Estimated by a model fitted to DFT

film of hexagonal YGa2 (0001) on trigonal NiTe2 (0001) | estimated r2SCAN+rVV10 | work of separation per unit area: 2.14 J m-2
film of cubic LaRu2 (110) on cubic Si (110) | estimated r2SCAN+rVV10 (remark: this method failed a lab check: work of separation) | work of separation per unit area: 3.8 J m-2
film of hexagonal MoN (10-10) on rock-salt NdS (100) | estimated r2SCAN+rVV10 | work of separation per unit area: 2.18 J m-2
film of cubic TiC (100) on orthorhombic CaH2 (100) | estimated r2SCAN+rVV10 (remark: this method failed a lab check: work of separation) | work of separation per unit area: 1.63 J m-2
Im-3m K(100) on Fm-3m Au(110) | estimated r2SCAN+rVV10 | work of separation per unit area: 1.53 J m-2
film of orthorhombic NiGe (011) on hexagonal Zr3Al3C5 (0001) | estimated r2SCAN+rVV10 | work of separation per unit area: 2.19 J m-2
P63/mmc Zn(0001) on Fd-3m Bi2Ru2O7(111) | estimated r2SCAN+rVV10 | work of separation per unit area: 1.33 J m-2
film of cubic ZrB12 (100) on cubic ZnS (100) | estimated r2SCAN+rVV10 (remark: this method failed a lab check: work of separation) | work of separation per unit area: 1.79 J m-2
film of enargite-type Cu3PSe4 (010) on rhombohedral KLaS2 (0001) | estimated r2SCAN+rVV10 | work of separation per unit area: 0.29 J m-2
I4/mmm In(101) on Pm-3m ThRh3(110) | estimated r2SCAN+rVV10 | work of separation per unit area: 3.56 J m-2
P42/mnm RuO2(110) on Fm-3m Ir(111) | estimated r2SCAN+rVV10 | work of separation per unit area: 2.09 J m-2
film of tetragonal HgCdTe2 (100) [zincblende (110)] on tetragonal Ga2AsP (112) [zincblende (110)] | estimated r2SCAN+rVV10 | work of separation per unit area: 0.54 J m-2
Cr (110)–CoSi2 (111) interface | estimated r2SCAN+rVV10 (remark: this method has passed no lab check, and failed one on pairs that react) | interface separation energy: 3.9 J m-2
P63/mmc Pt2Si3(10-10) on Fd-3m SrPd2(100) | estimated r2SCAN+rVV10 | work of separation per unit area: 2.63 J m-2
P6222 NbSi2(10-10) on Fm-3m KBr(100) | estimated r2SCAN+rVV10 (remark: this method failed a lab check: work of separation) | work of separation per unit area: 0.66 J m-2
film of tetragonal Ti5Se4 (100) on half-Heusler HoAuSn (110) | estimated r2SCAN+rVV10 (remark: this method failed a lab check: work of separation) | work of separation per unit area: 1.41 J m-2